Machine-learning estimates, not calculations

When Mo_Hf–Co_i in ferroelectric orthorhombic hafnia is calculated with ML-predicted HSE06 (remark: shallow levels aren't counted), the trap level Et − Ev (-3/-4) is 5.39 eV.
When As_O–Cl_O in sapphire (aluminum oxide) is calculated with ML-predicted HSE06 (remark: shallow levels aren't counted), the trap level Et − Ev (+2/+1) is 2.43 eV.